Surrogate-model predictions for possibly hypothetical materials (not simulated directly)

We ran ML-r2SCAN+rVV10 with HSE06 band edges on Au(110)/ML Bi2Te3 (remark: this method failed a lab check) and found that its n-type Schottky barrier is -0.67 eV.

When monolayer MoSe2 on ZrSiS is calculated with ML-r2SCAN+rVV10 with HSE06 band edges (remark: this method failed a lab check), the n-type Schottky barrier is 1.06 eV.

We ran ML-r2SCAN+rVV10 with HSE06 band edges on Ta(110)/ML GaSe (remark: this method failed a lab check) and found that its n-type Schottky barrier is 1.61 eV.

When MoSi2(110)/ML PdSe2 is calculated with ML-r2SCAN+rVV10 with HSE06 band edges (remark: this method failed a lab check), the n-type Schottky barrier is 0.82 eV.

We ran ML-r2SCAN+rVV10 with HSE06 band edges on monolayer MoSSe (Se side down) on VN(100) (remark: this method failed a lab check) and found that its n-type Schottky barrier is 0.45 eV.

We ran ML-r2SCAN+rVV10 with HSE06 band edges on Ag(111)/ML MoSe2 (remark: this method failed a lab check) and found that its n-type Schottky barrier is 0.46 eV.

When 1T-TaSe2/ML α-In2Se3 (octahedral In down) is calculated with ML-r2SCAN+rVV10 with HSE06 band edges (remark: this method failed a lab check), the n-type Schottky barrier is -0.13 eV.

We ran ML-r2SCAN+rVV10 with HSE06 band edges on HfSiS/ML HfS2 (remark: this method failed a lab check) and found that its n-type Schottky barrier is 0.25 eV.

When RuO2(110)/ML α-In2Se3 (octahedral In down) is calculated with ML-r2SCAN+rVV10 with HSE06 band edges (remark: this method failed a lab check), the n-type Schottky barrier is 0.10 eV.

We ran ML-r2SCAN+rVV10 with HSE06 band edges on Mo(100)/ML WSSe (S side down) (remark: this method failed a lab check) and found that its n-type Schottky barrier is 0.61 eV.

We ran ML-r2SCAN+rVV10 with HSE06 band edges on Al(110)/ML HfS2 (remark: this method failed a lab check) and found that its n-type Schottky barrier is 0.26 eV.

We ran ML-r2SCAN+rVV10 with HSE06 band edges on ZrC(100)/ML SnO (remark: this method failed a lab check) and found that its n-type Schottky barrier is 1.81 eV.

When ZrTe2/ML PbI2 is calculated with ML-r2SCAN+rVV10 with HSE06 band edges (remark: this method failed a lab check), the n-type Schottky barrier is 0.80 eV.

We ran ML-r2SCAN+rVV10 with HSE06 band edges on monolayer PbI2 on HfN(100) (remark: this method failed a lab check) and found that its n-type Schottky barrier is 0.51 eV.

We ran ML-r2SCAN+rVV10 with HSE06 band edges on Sn(101)/ML WSi2N4 (remark: this method failed a lab check) and found that its n-type Schottky barrier is 1.09 eV.

We ran ML-r2SCAN+rVV10 with HSE06 band edges on Rh(111)/ML ZrS2 (remark: this method failed a lab check) and found that its n-type Schottky barrier is 0.64 eV.